Surrogate-model predictions

Formula & Symmetry & System & Functional & Result \\
\hline
AlN & - & P interstitial in charge state +3, wurtzite & ML-estimated r2SCAN & hopping barrier for long-range diffusion 1.46 eV \\
TiO2 & P42/mnm & migration of interstitial In, rutile, charge +1 & ML-HSE06 & migration barrier 1.07 eV \\
rhombohedral LaAlO3 & - & interstitial Pt, q = +2 & ML-predicted r2SCAN & migration barrier 2.51 eV \\
rutile SnO2 & - & C_int in charge state 0 & estimated r2SCAN & rate-limiting migration barrier 1.68 eV \\
tetragonal ZrO2 & - & interstitially diffusing I, q = -1 & surrogate r2SCAN & migration barrier 1.16 eV \\
SiC & - & vacancy-assisted Co on C sites (with V_C) carrying total charge +3, 3C & ML-estimated HSE06 & long-range migration barrier 5.93 eV \\
WS2 & - & +2 state of interstitial Ge atoms, bulk 2H & ML-predicted r2SCAN & long-range migration barrier 1.38 eV \\
MgO & - & C(i) carrying total charge -2, rock-salt & ML-estimated r2SCAN & hopping barrier for long-range diffusion 2.17 eV \\
Cu2O & Pn-3m & In on interstitial sites in charge state +1, cuprite & ML-predicted r2SCAN & activation energy for migration 0.6 eV \\
HfO2 & P21/c & N migration by the interstitial mechanism, monoclinic, charge +3 & ML-HSE06 & activation energy for migration 1.94 eV \\
BN & - & Cr(i) in the 0 charge state, hexagonal & ML-predicted r2SCAN & migration enthalpy 0.24 eV \\
zinc-blende GaSb & - & Sn on interstitial sites, q = 0 & surrogate r2SCAN & migration energy 0.82 eV \\
YOF & R-3m & +1 state of mobile interstitial Bi, rhombohedral & ML-predicted r2SCAN & diffusion barrier 1.48 eV \\
CdTe & F-43m & Ru migration by the interstitial mechanism, zinc-blende, charge +1 & surrogate r2SCAN & hopping barrier for long-range diffusion 0.53 eV \\
β-Ga2O3 & - & Sr(i)^+2 & ML-predicted r2SCAN & migration barrier 0.95 eV \\
InP & F-43m & interstitial Ru diffusion, zinc-blende, charge 0 & estimated r2SCAN & rate-limiting migration barrier 0.93 eV \\
hexagonal La2O3 & - & P substituting O and migrating via a O vacancy in charge state -1 & ML-HSE06 & migration energy 2.88 eV \\
ZnTe & - & Mg on interstitial sites in charge state +2, zinc-blende & ML-predicted r2SCAN & migration barrier 0.72 eV \\
MoS2 & P63/mmc & Ga interstitial in charge state +3, bulk 2H & estimated HSE06 & migration barrier 1.13 eV \\
ZnSe & - & diffusing In interstitials in the +3 charge state, zinc-blende & surrogate HSE06 & hopping barrier for long-range diffusion 1.3 eV \\
orthorhombic Si2N2O & - & interstitial Pd atoms in the +2 charge state & ML-r2SCAN & migration energy 0.55 eV \\
Al2O3 & - & -2 state of Re substituting Al and migrating via a Al vacancy, θ-phase & ML-predicted r2SCAN & migration barrier 2.93 eV \\
Si3N4 (trisilicon tetranitride) & No. 176 & vanadium hopping between interstitial positions, β-phase, net charge 0 & estimated DFT-r2SCAN & migration barrier 0.66 eV \\
ZnS & F-43m & vacancy-mediated Hf diffusion, zinc-blende, on Zn's site, paired with a vacancy of Zn, charge -2 & ML-estimated HSE06 & migration enthalpy 1.66 eV \\